According to ML-r2SCAN+rVV10 shifted to the HSE06 gap, CoC₆H₂O₄N₂·4H₂O (P1̄, #2) has an onset of direct absorption at 10 per μm of 4.3 eV.